Estimates for ideal, clean interfaces

According to surrogate r2SCAN+rVV10, Fm-3m HoTe(100) on Im-3 CoSb3(110) (remark: this method failed a lab check: work of separation) has an interface separation energy of 1.39 J/m^2.

According to surrogate r2SCAN+rVV10, a tantalum carbide (100)/thorium monotelluride (100) junction has an interface separation energy of 2.76 J/m^2.

According to surrogate r2SCAN+rVV10, a niobium arsenide (101)/calcium sulfate (100) junction (remark: this method failed a lab check: work of separation) has an interface separation energy of 0.81 J/m^2.

At the surrogate r2SCAN+rVV10 level, an aluminum arsenide (100)/strontium cyanamide (01-12) junction shows an interface separation energy of 1.09 J/m^2.

According to surrogate r2SCAN+rVV10, a tantalum(110)/hafnium diboride (10-11) junction has an interface separation energy of 4.5 J/m^2.

At the surrogate r2SCAN+rVV10 level, a zirconium silicon selenide (001)/silver gallium telluride (110) junction (remark: this method failed a lab check: work of separation) shows an interface separation energy of 0.22 J/m^2.

According to surrogate r2SCAN+rVV10, P63/mmc ZrNi3(10-10) on Fddd TiGe2(001) has an interface separation energy of 4.22 J/m^2.

At the surrogate r2SCAN+rVV10 level, Fd-3m LiGa(100) on Fm-3m AcH2(110) shows an interface separation energy of 1.26 J/m^2.

At the surrogate r2SCAN+rVV10 level, a rubidium bromide (110)/potassium zinc fluoride (100) junction shows an interface separation energy of 0.52 J/m^2.

At the surrogate r2SCAN+rVV10 level, a LuIr2(111)/strontium manganite (111) junction (remark: this method failed a lab check: work of separation) shows an interface separation energy of 3.98 J/m^2.

According to surrogate r2SCAN+rVV10, a niobium-tin(110)/sodium telluride (110) junction (remark: this method failed a lab check: work of separation) has an interface separation energy of 1.27 J/m^2.

At the surrogate r2SCAN+rVV10 level, P6/mmm ThNi2(10-10) on Fm-3m Cs2ZrCl6(110) (remark: this method failed a lab check: work of separation) shows an interface separation energy of 0.54 J/m^2.